crystal; functional; remark; predicted Tauc band gap [eV]
amorphous As59Te30Se11; ML-r2SCAN with HSE06's shift; "a learned potential made the glass; this method failed a lab check"; 0.8